Estimated by a model fitted to DFT

{"formula": "antifluorite K2Te(110) on cubic TiNiSn(110)", "xc": "ML-predicted r2SCAN+rVV10", "ideal work of separation [J/m^2]": 0.98}
{"formula": "L12 NbRh3(100) on cubic LiCl(100)", "xc": "ML-predicted r2SCAN+rVV10", "remark": "this method failed a lab check: work of separation", "ideal work of separation [J/m^2]": 0.74}
{"formula": "Al(001) on BeO(10−10) (wurtzite structure)", "xc": "ML-predicted r2SCAN+rVV10", "remark": "this method failed a lab check: a work of adhesion's change between two substrates", "ideal work of separation [J/m^2]": 0.41}
{"formula": "L10 NbIr(101) on tetragonal Ba2SnO4(001)", "xc": "ML-predicted r2SCAN+rVV10", "remark": "this method failed a lab check: work of separation", "ideal work of separation [J/m^2]": 1.37}
{"formula": "bcc Mo(110) on tetragonal YSi2(103)", "xc": "ML-predicted r2SCAN+rVV10", "ideal work of separation [J/m^2]": 3.58}
{"formula": "cubic MgSe(100) on mullite-type Bi2Al4O9(100)", "xc": "ML-predicted r2SCAN+rVV10", "ideal work of separation [J/m^2]": 0.21}
{"formula": "cubic LaH2(111) on cubic V3Ge(100)", "xc": "ML-predicted r2SCAN+rVV10", "ideal work of separation [J/m^2]": 2.22}
{"formula": "WO3(−101) with a Pd(111) overlayer", "xc": "ML-predicted r2SCAN+rVV10", "remark": "this method failed a lab check: a work of adhesion's change between two substrates", "ideal work of separation [J/m^2]": 0.58}
{"formula": "Sc(0001) on Sr-ended SrZrO3(010) (orthorhombic perovskite structure)", "xc": "ML-predicted r2SCAN+rVV10", "remark": "this method failed a lab check: a work of adhesion's change between two substrates", "ideal work of separation [J/m^2]": 1.39}
{"formula": "fcc Pd(111) on tetragonal Pt3Ge(112)", "xc": "ML-predicted r2SCAN+rVV10", "ideal work of separation [J/m^2]": 3.25}
{"formula": "orthorhombic VB(010) on tetragonal CrO2(100)", "xc": "ML-predicted r2SCAN+rVV10", "ideal work of separation [J/m^2]": 3.84}
{"formula": "L10 MnPt(001) on orthorhombic SrSn(111)", "xc": "ML-predicted r2SCAN+rVV10", "ideal work of separation [J/m^2]": 2.14}
{"formula": "CsCl-type TmTl(111) on trigonal Rb2PtC2(11-20)", "xc": "ML-predicted r2SCAN+rVV10", "remark": "this method failed a lab check: work of separation", "ideal work of separation [J/m^2]": 1.41}
{"formula": "Fm-3m TaC(100) on R-3m PtCoO2(11-20)", "xc": "ML-predicted r2SCAN+rVV10", "ideal work of separation [J/m^2]": 2.21}
{"formula": "stannite Cu2CdGeTe4(110) on cubic NbRuSb(110)", "xc": "ML-predicted r2SCAN+rVV10", "ideal work of separation [J/m^2]": 1.6}
{"formula": "cubic RuAl(111) on hcp Os(0001)", "xc": "ML-predicted r2SCAN+rVV10", "ideal work of separation [J/m^2]": 4.84}